Machine-learning estimates, not calculations

## ferroelectric orthorhombic HfO2, Hf vacancy directly beside substitutional Lu on the Hf site
ML-HSE06 results
fixed-charge binding energy for Lu_Hf(0) + v_Hf(0) → Lu_Hf–v_Hf(0): 0.83 eV

## 3C-SiC, O-on-C substitution next to the Ru_Si substitutional defect
ML-estimated HSE06 results
neutral binding energy: 1.61 eV